Machine-learning estimates, not calculations

crystal  symmetry  case  functional  result
zinc-blende ZnS  -  1NN complex of Zr occupying one Zn site with C at an interstitial site  ML-HSE06  charge-conserving binding energy for Zr_Zn(+2) + C_i(0) → Zr_Zn–C_i(+2) 0.69 eV
wurtzite AlN  -  single Nb atom replacing Al adjacent to an interstitial K atom  ML-estimated HSE06  complex binding energy, Nb_Al(+2) + K_i(+1) → Nb_Al–K_i(+3) -0.86 eV
zinc-blende AlAs  -  complex of Br on the As site and substitutional F on the As sublattice  ML-predicted HSE06  charge-conserving binding energy for Br_As(+2) + F_As(+2) → Br_As–F_As(+4) -0.9 eV
wurtzite GaN  -  1NN complex of the Hf-on-Ga substitution with Al at a site normally held by Ga  ML-estimated HSE06  pair binding energy (Al_Ga(0) + Hf_Ga(+1) → Al_Ga–Hf_Ga(+1)) 0.02 eV
α-Al2O3  R-3c  Be_Al substitution paired with an extra, interstitial potassium atom  estimated HSE06  binding energy with pair and constituents neutral 7.89 eV
HfO2  Pca21  nearest-neighbor pair of a Na atom occupying a Hf site and substitutional Mo on the Hf sublattice  ML-estimated HSE06  charge-conserving binding energy for Mo_Hf(+2) + Na_Hf(-1) → Mo_Hf–Na_Hf(+1) 0.71 eV
bixbyite In2O3  Ia-3  Ge_In-Se_O complex  ML-HSE06  binding energy (positive if they attract) (between neutral defects) 0.41 eV
Hf0.5Zr0.5O2 in hafnia's polar orthorhombic form, with Hf and Zr in alternate (001) planes  -  Ga_Hf-In_Hf pair  ML-predicted HSE06  pair binding energy (Ga_Hf(-3) + In_Hf(-1) → Ga_Hf–In_Hf(-4)) -0.22 eV
diamond cubic Si  -  N-on-Si substitution adjacent to an interstitial Fe atom  estimated HSE06  fixed-charge binding energy (q = 0) 1.31 eV
β-Ga2O3  -  Be at a site normally held by Ga adjacent to the As_O substitutional defect  estimated HSE06  pair binding energy (As_O(+4) + Be_Ga(0) → As_O–Be_Ga(+4)) 3.55 eV
β-Si3N4  -  B_Si-Sn_Si complex  ML-HSE06  binding energy for E_F pinned at the valence band's top 0.32 eV
zinc-blende GaAs  -  Cr interstitial in the first coordination shell of one Be atom in place of a host Ga atom  surrogate HSE06  complex binding energy, Be_Ga(-1) + Cr_i(+2) → Be_Ga–Cr_i(+1) 0.86 eV
rutile GeO2  -  Zn_Ge-Na_i pair  ML-estimated HSE06  energy lowering upon pairing, Zn_Ge(-1) + Na_i(+1) → Zn_Ge–Na_i(0) 0.85 eV
rhombohedral LaAlO3  R-3c  P substituting for O and substitutional N on the O site on neighbouring sites  ML-HSE06  reaction energy gain for N_O(+3) + P_O(+5) → N_O–P_O(+8) -0.04 eV
4H-SiC  -  Sb occupying one Si site immediately neighbouring H at an interstitial site  ML-estimated HSE06  binding energy evaluated at the conduction band's bottom 0.66 eV
h-BN  P63/mmc  Co interstitial paired with interstitial H  estimated HSE06  neutral-state association energy 4.1 eV
wurtzite BeO  -  interstitial H paired with the Sr-on-Be substitution at nearest-neighbour distance  surrogate HSE06  E_B (neutral) 0.35 eV
zinc-blende InP  -  interstitial Be atom and one In atom in an interstitial position on neighbouring sites  surrogate HSE06  pair binding energy (Be_i(0) + In_i(+1) → Be_i–In_i(+1)) 0.75 eV
cubic diamond (C)  -  first-neighbour pair formed by the Ru-on-C substitution and substitutional S on the C site  estimated HSE06  stabilization energy of the pair in Ru_C(0) + S_C(+1) → Ru_C–S_C(+1) 2.1 eV
bulk 2H-MoS2  -  nearest-neighbour configuration of an interstitial O atom and a single S vacancy  ML-HSE06  binding energy (attraction positive) for v_S(-1) + O_i(0) → v_S–O_i(-1) 1.02 eV
fluorite CaF2  -  substitutional Ga on the F site in the first coordination shell of Sn on the Ca sublattice  ML-estimated HSE06  neutral complex dissociation energy 2.06 eV
B4 ZnO  -  F on O's site next to Hf on Zn's site  estimated HSE06  binding energy (attraction positive) for F_O(+1) + Hf_Zn(+2) → F_O–Hf_Zn(+3) -1.19 eV
zinc-blende BAs  -  complex of sodium at a boron site and a H_i interstitial  surrogate HSE06  binding energy (positive if they attract) (Fermi level at mid-gap) 1.71 eV
crystalline InGaZnO4, with Ga and Zn ordered in rows  -  substitutional I on the O sublattice next to a Mg_Zn substitution  ML-HSE06  binding energy (Fermi level at mid-gap) 0.03 eV